Approximate values: calculated results with some random noise added.

Within approximate r²SCAN+rVV10, the work of separation for orthorhombic Co2Si(001) grown on cubic TiN(100) comes to 2.11 J/m².
The approximate r²SCAN+rVV10 work of separation for Fm-3m YH2(110) on Pnma NiGe(001) is 1.82 J/m².
Approximate r²SCAN+rVV10 puts the work of separation for cubic ZnSe(110) grown on hexagonal WS2(0001) at about 0.11 J/m².
The entry for P-3m1 CaMg2N2(0001) on Pnma SnS(100) records the approximate r²SCAN+rVV10 work of separation as 0.2 J/m².
For the work of separation of Pnma NiSi(001) on 4H SiC(11-20) (remark: this method failed a lab check: work of separation), approximate r²SCAN+rVV10 yields 2.9 J/m².
Our approximate r²SCAN+rVV10 estimate of the work of separation for P42/m La2Pd2O5(110) on C2/c SrAl4O7(100) is 1.54 J/m².
For the work of separation for tetragonal Nb3B2(100) grown on orthorhombic AuSn4(001), the approximate r²SCAN+rVV10 value is 3.12 J/m².
The predicted work of separation for R-3m SrSn2As2(0001) on P6/mmm LaZn5(10-10), using approximate r²SCAN+rVV10, is about 0.54 J/m².
In approximate r²SCAN+rVV10, the work of separation associated with cubic ScAl3(110) grown on defect chalcopyrite ZnAl2Te4(100) (remark: this method failed a lab check: work of separation) is about 1.13 J/m².
The approximate r²SCAN+rVV10 data give the work of separation for Pnma HfSi(110) on I-42m Cu2HgGeS4(110) (remark: this method failed a lab check: work of separation) as 1.34 J/m².
The approximate r²SCAN+rVV10 number for the work of separation of tetragonal Sr2TiO4(001) grown on tetragonal ZnGa2Se4(100) is 0.18 J/m².
Approximate r²SCAN+rVV10 work of separation for Sr-terminated SrVO3(001) (cubic perovskite type) with an Au(001) overlayer: about 1.48 J/m².
